Estimates for ideal, clean interfaces

estimated r2SCAN+rVV10 predicts that TiAl(110)/CdCl₂(0001) (remark: this method failed a lab check: work of separation) has a work of separation of 0.3 J/m². estimated r2SCAN+rVV10 predicts that Ti₆O(0001)/Rb₂Se(111) (remark: this method failed a lab check: work of separation) has a work of separation of 0.7 J/m². estimated r2SCAN+rVV10 predicts that hexagonal MoS₂(0001)/Ag₂BaS₂(0001) has a work of separation of 0.5 J/m². estimated r2SCAN+rVV10 predicts that Sr₂TiO₄(110)/BaCO₃(001) has a work of separation of 0.7 J/m². estimated r2SCAN+rVV10 predicts that the interface between Pd(001) and NaF(110) (remark: this method failed a lab check: a work of adhesion's change between two substrates) has a work of separation of 0.7 J/m². estimated r2SCAN+rVV10 predicts that WO₃(001)/Ba₃P₄(110) has a work of separation of 1 J/m². estimated r2SCAN+rVV10 predicts that IrO₂(110)/ZnSe₂(100) (remark: this method failed a lab check: work of separation) has a work of separation of 1.7 J/m². estimated r2SCAN+rVV10 gives ZnP₂(001)/Si₂N₂O(110) a work of separation of 1.9 J/m².